glassy Na-Si-Hf-O (cation ratio Na:Si:Hf = 83:13:4) by ML-r2SCAN+rVV10 (remark: a learned potential made the glass) -> mean bond length 2.324 angstrom
glassy lanthanum zirconium tellurium oxide (La0.67Zr0.27Te0.06O1.665) by ML-r2SCAN+rVV10 (remark: a learned potential made the glass) -> mean bond length 2.370 angstrom
glassy Ge-As-Te (32 at.% As and 32 at.% Te, balance Ge) by ML-r2SCAN+rVV10 (remark: a learned potential made the glass) -> mean bond length 2.577 angstrom
amorphous Ge65H21N14 at 2.341 g/cm³ by ML-r2SCAN+rVV10 (remark: a learned potential made the glass) -> mean bond length 2.218 angstrom
glassy aluminum boron germanium niobium oxide (Al0.44B0.4Ge0.11Nb0.05O1.605) by ML-r2SCAN+rVV10 (remark: a learned potential made the glass) -> mean bond length 1.674 angstrom
amorphous Mg83H17 at 2.238 g/cm³ by ML-r2SCAN+rVV10 (remark: a learned potential made the glass) -> mean bond length 2.654 angstrom
glassy AlHfSiON (29.2 at.% Al, 9.5 at.% Hf, 4.3 at.% Si, 28.5 at.% O and 28.5 at.% N) by ML-r2SCAN+rVV10 (remark: a learned potential made the glass) -> mean bond length 1.920 angstrom
glassy lanthanum strontium silicon hafnium oxide (La0.75Sr0.16Si0.05Hf0.04O1.465) by ML-r2SCAN+rVV10 (remark: a learned potential made the glass) -> mean bond length 2.431 angstrom
glassy bismuth calcium titanium oxide (Bi0.58Ca0.31Ti0.11O1.4) by ML-r2SCAN+rVV10 (remark: a learned potential made the glass) -> mean bond length 2.260 angstrom
amorphous Co88Al12 by ML-r²SCAN (remark: a learned potential made the glass) -> mean bond length 2.519 angstrom
glassy SiC2.65N1.35 (2.559 g/cm3) by ML-r2SCAN+rVV10 (remark: a learned potential made the glass) -> mean bond length 1.598 angstrom
glassy S-Te-Sb-Se (23 at.% Te, 22 at.% Sb and 10 at.% Se, balance S) by ML-r2SCAN+rVV10 (remark: a learned potential made the glass) -> mean bond length 2.528 angstrom